These calculated values have been blurred a little, so none is exact.

In this work, the binding energy (positive if they attract) (S_N(+1) + v_B(0) → S_N–v_B(+1)) for S on N's site next to a vacancy of B in BN (F-43m) at the approximate HSE06 level is about 2.3 eV.
The entry for W on Hf's site next to interstitial O in HfZrO4 (Pc, an ordered alloy) (remark: W_Hf–O_i(-5) may not be converged; some electrons of W_Hf–O_i(-5) may be the host's own; some electrons of W_Hf(-3) may be the host's own) records the approximate r2SCAN binding energy (positive if they attract) (W_Hf(-3) + O_i(-2) → W_Hf–O_i(-5)) as -0.4 eV.
Estimated binding energy (positive if they attract) (S_O(0) + H_i(-1) → S_O–H_i(-1)) for sulfur substituting for oxygen next to the hydrogen interstitial in monoclinic HfO2 (remark: a level of S_O–H_i may be missing) (approximate PBE0): about 0.25 eV.
With approximate HSE06, the binding energy (positive if they attract) (Fermi level at the conduction band's bottom) for fluorine substituting for oxygen next to a tin vacancy in α-SnO is 0.4 eV.
When Ga on Si's site next to S on O's site in α-quartz SiO2 (P3221) is treated with approximate PBE0, the binding energy (positive if they attract) (Ga_Si(0) + S_O(+1) → Ga_Si–S_O(+1)) is 3.46 eV.
With exchange and correlation described by approximate HSE06, the binding energy (positive if they attract) (Si_La(-1) + Si_La(+1) → Si_La–Si_La(0)) for silicon substituting for lanthanum next to silicon substituting for lanthanum in hexagonal La2O3 (P-3m1) is 0.58 eV.
Approximate HSE06 binding energy (positive if they attract) (Ca_Ga(0) + v_N(+2) → Ca_Ga–v_N(+2)) for calcium substituting for gallium next to a nitrogen vacancy in α-GaN: about 2.6 eV.
The entry for chlorine substituting for sulfur next to the hydrogen interstitial in zinc-blende ZnS records the approximate HSE06 binding energy (positive if they attract) (Fermi level at the conduction band's bottom) as about 1.03 eV.
Note that the approximate r2SCAN binding energy (positive if they attract) (Mg_Hf(-2) + Sc_Hf(-1) → Mg_Hf–Sc_Hf(-3)) for magnesium substituting for hafnium next to scandium substituting for hafnium in HfO2 (hafnium oxide) (Pca21) is -0.04 eV.
Checked the approximate HSE06 binding energy (positive if they attract) (Fermi level at the valence band's top) for niobium substituting for tin next to antimony substituting for tin in rutile SnO2 and got about -0.60 eV.
As for phosphorus substituting for sulfur next to phosphorus substituting for sulfur in molybdenite (MoS2) (P63/mmc) (remark: P_S–P_S(0) has its parts in two layers), the binding energy (positive if they attract) (Fermi level at the valence band's top) with approximate HSE06 comes out at 0.8 eV.
When carbon substituting for boron next to the hydrogen interstitial in zinc-blende BN is treated with approximate r2SCAN, the binding energy (positive if they attract) (C_B(-1) + H_i(-1) → C_B–H_i(-2)) is about 2.03 eV.
The approximate HSE06 number for the binding energy (positive if they attract) (B_Si(-1) + O_i(0) → B_Si–O_i(-1)) of a substitutional boron dopant next to the oxygen interstitial in Si-I is about 0.0 eV.
